Machine-learning estimates, not calculations

{"formula": "zinc-blende GaAs", "sg": "F-43m", "case": "Br on As's site next to interstitial Ga", "xc": "estimated hybrid DFT (HSE06)", "remark": "shallow levels aren't counted", "transition level above valence band (+1/0) [eV]": 1.35}
{"formula": "diamond cubic Si", "sg": "Fd-3m", "case": "Sn on Si's site next to interstitial Fe", "xc": "surrogate hybrid DFT (HSE06)", "remark": "shallow levels aren't counted", "transition level above valence band (+1/0) [eV]": 0.79}
{"formula": "w-AlN", "case": "Na_Al–Zr_Al", "xc": "ML-hybrid DFT (HSE06)", "remark": "shallow levels aren't counted", "transition level above valence band (-1/-2) [eV]": 5.57}
{"formula": "bixbyite In2O3", "sg": "Ia-3", "case": "La on In's site next to interstitial O", "xc": "ML-estimated hybrid DFT (HSE06)", "remark": "shallow levels aren't counted", "transition level above valence band (+2/+1) [eV]": 0.67}
{"formula": "hexagonal La2O3", "sg": "P-3m1", "case": "C on La's site next to interstitial Be", "xc": "estimated hybrid DFT (HSE06)", "remark": "shallow levels aren't counted", "transition level above valence band (+4/+3) [eV]": 0.24}
{"formula": "low quartz (SiO2)", "case": "Li_Si–F_i", "xc": "ML-hybrid DFT (HSE06)", "remark": "shallow levels aren't counted", "transition level above valence band (0/-1) [eV]": 2.59}
{"formula": "HfO2", "sg": "Pca2_1, orthorhombic", "case": "O_Hf–Mn_i", "xc": "ML-estimated hybrid DFT (HSE06)", "remark": "shallow levels aren't counted", "transition level above valence band (-2/-3) [eV]": 4.25}
{"formula": "diamond (C)", "case": "O_C–Mn_i", "xc": "ML-hybrid DFT (HSE06)", "remark": "shallow levels aren't counted", "transition level above valence band (+2/+1) [eV]": 0.15}
{"formula": "4H-SiC", "sg": "P6_3mc, hexagonal", "case": "B_C–F_i", "xc": "ML-estimated hybrid DFT (HSE06)", "remark": "shallow levels aren't counted", "transition level above valence band (0/-2) [eV]": 2.07}
{"formula": "ordered Hf0.5Zr0.5O2", "sg": "Pc, monoclinic", "case": "In_Hf–Re_Zr, ordered alloy", "xc": "surrogate hybrid DFT (HSE06)", "remark": "shallow levels aren't counted", "transition level above valence band (-4/-5) [eV]": 5.51}
{"formula": "hexagonal BN", "case": "defect pair of a B-on-N antisite and Zn incorporated on the B sublattice", "xc": "ML-estimated hybrid DFT (HSE06)", "remark": "shallow levels aren't counted", "transition level above valence band (+2/+1) [eV]": 1.23}
{"formula": "cubic CdTe", "case": "F_i–O_i", "xc": "ML-hybrid DFT (HSE06)", "remark": "shallow levels aren't counted", "transition level above valence band (+1/0) [eV]": 0.16}
{"formula": "monoclinic ZrO2", "case": "Sr_Zr–V_Zr", "xc": "ML-predicted hybrid DFT (HSE06)", "remark": "shallow levels aren't counted", "transition level above valence band (-4/-6) [eV]": 2.79}
{"formula": "diamond-cubic Ge", "sg": "Fd-3m, cubic", "case": "Cd_Ge–In_Ge", "xc": "ML-predicted hybrid DFT (HSE06)", "remark": "shallow levels aren't counted", "transition level above valence band (0/-1) [eV]": 0.04}
{"formula": "zircon-type HfSiO4", "case": "In_Hf–Zn_Hf", "xc": "surrogate hybrid DFT (HSE06)", "remark": "shallow levels aren't counted", "transition level above valence band (-1/-2) [eV]": 1.4}
{"formula": "zinc-blende Si0.5Ge0.5", "case": "Lu_Si–N_Si, ordered alloy", "xc": "estimated hybrid DFT (HSE06)", "remark": "shallow levels aren't counted", "transition level above valence band (0/-1) [eV]": 0.69}
{"formula": "β-Ga2O3", "case": "In_Ga–Zn_Ga", "xc": "estimated hybrid DFT (HSE06)", "remark": "shallow levels aren't counted", "transition level above valence band (0/-1) [eV]": 0.98}
{"formula": "cubic InP", "sg": "F-43m, cubic", "case": "I_P–Sn_In", "xc": "ML-predicted hybrid DFT (HSE06)", "remark": "shallow levels aren't counted", "transition level above valence band (+3/+1) [eV]": 0.7}
{"formula": "2H-WSe2", "case": "Re_W–W_Se", "xc": "estimated hybrid DFT (HSE06)", "remark": "shallow levels aren't counted", "transition level above valence band (0/-1) [eV]": 1.39}
{"formula": "α-Al2O3", "sg": "R-3c", "case": "Sn on Al's site next to a vacancy of O", "xc": "estimated hybrid DFT (HSE06)", "remark": "shallow levels aren't counted", "transition level above valence band (-2/-3) [eV]": 7.76}
{"formula": "hexagonal GaN", "case": "O_N–Zr_Ga", "xc": "estimated hybrid DFT (HSE06)", "remark": "shallow levels aren't counted", "transition level above valence band (+2/0) [eV]": 3.03}
{"formula": "beta-Si3N4", "sg": "P6_3/m, hexagonal", "case": "Fe_Si–Mg_Si", "xc": "estimated hybrid DFT (HSE06)", "remark": "shallow levels aren't counted", "transition level above valence band (-3/-4) [eV]": 4.93}
{"formula": "cubic Sc2O3", "sg": "Ia-3", "case": "Cu on Sc's site next to Mg on Sc's site", "xc": "ML-predicted hybrid DFT (HSE06)", "remark": "shallow levels aren't counted", "transition level above valence band (-1/-2) [eV]": 1.93}